crystal; space group; method; reflectance R (hν < Eg)
ScSbSe3; P21/m; ML-hybrid DFT (HSE06); 0.25
ClFe3LaO8Se2; Pmmn, no. 59; ML-hybrid DFT (HSE06); 0.10